All results below come from a machine-learned surrogate that estimates what the named method would give; none is a calculation or measurement. Some random noise has been added.

The table lists the estimated HSE06 hybrid DFT binding energy (positive if they attract) (between neutral defects) for substitutional lanthanum on the zinc site paired with substitutional silicon on the sulfur site in zinc-blende ZnS (F-43m) as about 3.0 eV.
Modelling a pair made of a Sr dopant on a Hf site and a Pt dopant on a Hf site in HfSiO4 (I41/amd) with estimated HSE06 hybrid DFT, one finds that the binding energy (positive if they attract) (between neutral defects) is 1.33 eV.
[estimated HSE06 hybrid DFT] The binding energy (positive if they attract) (between neutral defects) for a complex of a S interstitial defect and a Hf interstitial defect (S_i–Hf_i) in zinc(II) selenide (ZnSe) is 3.5 eV.
The estimated HSE06 hybrid DFT prediction for the Eb (neutral defects, energy released on pairing) of a Cl_O-Na_i pair in α-SnO (P4/nmm) is 0.2 eV.
Next is a vacancy of S next to interstitial Pd in zinc-blende ZnS (F-43m), where estimated HSE06 hybrid DFT puts the binding energy (positive if they attract) (between neutral defects) at 3.5 eV.
If estimated HSE06 hybrid DFT is used for the Zr–Al complex (Zr_B–Alᵢ) in cubic BAs, the resulting association energy (energy cost of separating the pair) for neutral defects is 1.6 eV.
The estimated HSE06 hybrid DFT binding energy E$_b$ (positive if bound) for neutral pair from neutral constituents for a P-for-O substitution complexed with a W-for-Al substitution in alpha-alumina is 2.2 eV.
When interstitial Al next to interstitial Ni in Cu2O (Pn-3m) is treated with estimated HSE06 hybrid DFT, the association energy for neutral defects (> 0 is attractive) is about 1.6 eV.
The value we adopt for the estimated HSE06 hybrid DFT pairing energy (isolated neutral defects minus neutral pair, positive if bound) of 1L WS2 with a single H adatom sitting right next to one Cu atom adsorbed on the sheet is 1.9 eV.
For an interstitial Zr atom next to an interstitial Nb atom in tungstenite (tungsten disulfide) (No. 194), the complex binding energy (neutral pair from neutral constituents, energy cost of separating the pair) at the estimated HSE06 hybrid DFT level of theory is 1.2 eV.
System: Be on Cu's site next to interstitial Li in Cu2O (Pn-3m); functional: estimated HSE06 hybrid DFT; binding energy for neutral defects (isolated defects minus complex): 1.0 eV.
Density functional theory with estimated HSE06 hybrid DFT puts the pairing energy for neutral defects (positive means attraction) for the (V(N)–Li(N)) defect complex in sinoite (N2OSi2) at 1.93 eV.
